Estimates, from a fitted model

For each compound: ML-estimated Young's modulus [GPa]; ML-estimated room-temperature thermal conductivity [W m⁻¹ K⁻¹]; ML-estimated highest optical phonon frequency [cm-1]; ML-estimated temperature of fusion [K]
CeCl3O11Sb: 33.7 1.88 1100 553
MgRu: 145 39.5 310 1528
Co2O: 121 18.6 470 1550
Ni2CeO4: 171 5.0 640 1859
Ti0.12V0.88C: 466 24.5 740 2743
Nb1.7Ta0.3SnC: 212 24.2 630 2175
Ti0.54Ta0.22V0.216Mo0.024C: 482 18.2 740 2945
O3SbSr: 145 2.10 690 1693
ScZnSi: 175 17.5 370 1649
Ti0.8W0.2C: 502 28.9 720 3234
CTa0.09Ti0.91: 469 35.1 690 3177
Ga8Au5: 62 34.9 180 683
monoclinic C2O7Yb2 (C2/m, No. 12): 140 4.17 1500 1619
Ru4Sb12Yb: 128 1.96 240 1369
selenium monoxide: 27.5 3.74 680 496
Ti7Ni6: 124 10.1 300 1501
Al5Ru4Pt: 274 56 360 2147
Al2WSi4: 257 23.7 470 1534
Si0.4Ge0.6B3: 290 23.6 1000 1692
CrPdV: 188 15.6 280 1641
Te0.0708Ti0.8142Cr0.112O0.0018: 134 3.33 330 1604
Sc0.6V0.4N0.81O0.16 (Fm-3m): 302 7.9 690 2342
Ti0.84W0.16C: 493 29.7 720 3160
S1.9Se0.1Ti: 68 3.87 380 1405
C5HfMoNbTiV: 458 14.6 720 2775
PH3: 9.9 5.7 2800 205
CrFeIr: 316 18.5 270 1820
Ti2AlC0.32N0.68: 291 26.1 630 2316
Ni0.8Cu0.2: 202 139 290 1521
Mg0.4Sn0.6: 41.3 25.1 190 670
Al0.3Ti6SiC4Au0.7: 296 13.8 670 2362
hexagonal Re0.81Mo0.19 (P63/mmc, No. 194): 384 28.5 180 2899